All results below come from a machine-learned surrogate that estimates what the named method would give; none is a calculation or measurement. Some random noise has been added.

For the relaxed separation energy per unit area of V(110) deposited over manganese at a coverage of 0.50 ML on K-ended KMgF<sub>3</sub>(001) (remark: this method failed a lab check: a work of adhesion's change between two substrates), ML-predicted r2SCAN+rVV10 yields 0.4 J m⁻².
Using ML-predicted DFT (r2SCAN), we find that the segregation energy (final minus initial energy as the dopant leaves the semiconductor interior for the best interface site) for a single aluminum atom replacing Si sitting between the Al film and the SiGe(110) surface (remark: an idealized interface) is -0.5 eV.
For an interface holding phosphorus at a dose of 2.0e14 cm^-2 between TiN(001) and B-ended MgB<sub>2</sub>(0001) (remark: not checked against measurements), the separation energy per unit area (after relaxation, impurity kept on the side that minimizes the energy) at the ML-predicted DFT (r2SCAN) level of theory is 1.0 J m⁻².
ML-predicted hybrid DFT (HSE06) complex binding energy for neutral pair from neutral constituents (energy released on pairing) for Ni on Y's site next to Sb on O's site in cubic Y2O3 (Ia-3): 3.6 eV.
We consider the Sn(100)-on-ZnWO<sub>4</sub>(010) interface carrying 9.9e14 atoms/cm² of silicon (remark: this method failed a lab check: a work of adhesion's change between two substrates), for which the ML-predicted r2SCAN+rVV10 relaxed adhesion energy (work per area to split the interface, minimized over which surface keeps the impurity) is 0.6 J m⁻².
For the segregation energy per dopant atom for the amorphous SrO/SiGe(001) interface with one molybdenum atom in an interstitial position (remark: an idealized interface; a learned potential made the glass), the ML-predicted DFT (r2SCAN) value is -0.3 eV.
The table lists the ML-predicted hybrid DFT (HSE06) pair binding energy (energy cost of separating the pair) for neutral defects for the vacancy–B complex (Vac_O–B_Sn) in rutile SnO2 (P4_2/mnm) as 3.0 eV.
We consider a film of Cu(001) on MgF<sub>2</sub>(110) with oxygen at 7.6 atoms per nm² at the interface (remark: not checked against measurements), for which the ML-predicted DFT (r2SCAN) relaxed work of separation (cost per unit area of detaching the film, with the impurity on the more favourable face) is about 0.5 J m⁻².
The value we adopt for the ML-predicted hybrid DFT (HSE06) binding energy of the added interstitial of the dopant-decorated vacancy Se3V in silicon-I after capturing the sulfur interstitial (remark: all defects neutral) is 1.9 eV.
